ML-DFT-r2SCAN gives Vac_{Si}⁰ in Th3MgSi12B8 [#65] (under silicon-rich conditions) an E_f of 0.62 eV.